Estimates, from a fitted model

# ML-estimated Debye temperature [K]; ML-estimated melting point T_m [kelvin]
Ni0.93Al1.07: 500, 1800
HoIr2In (P63/mmc): 230, 2000
Ti3Se: 340, 1800
Lu0.95Er0.05: 180, 1800
Gd4Si6Rh7: 340, 2100
MgCuTe2O7 (Ama2): 410, 1300
PdMgLa: 210, 1200
HfMg2: 280, 1300
Au13Y: 160, 1400
Ca2Mn2CuAs2O2: 280, 1500
Lu0.1Nd0.9: 160, 1300
Sn0.81Co0.19: 260, 810
Nb0.36Mo0.64B2: 770, 2800
RuAg2: 280, 1400
K0.99Na0.01F: 330, 1100
In2CeTe9: 160, 990
La2Si5Re3: 350, 2100
Nd0.94Sr0.06: 150, 1100
V1.908Nb2.862Te4: 230, 1700
RhGe0.9As0.1: 340, 1400
LaRhGa4Si2: 340, 1300
AgHf2V3O12: 350, 1500
BaTlPSe4: 150, 980
CsTe3TlZr: 130, 1200
BaNi0.01Ir1.99: 150, 1700
Nb0.25Ti0.75Se2: 230, 1500
Mn23Zr6: 400, 1600
CuMn2Pt: 300, 1500
SmAl5O9: 660, 2100
Pr2Si3Rh: 360, 1800
RhMgMn2: 350, 1500
InFe2Y2: 290, 1300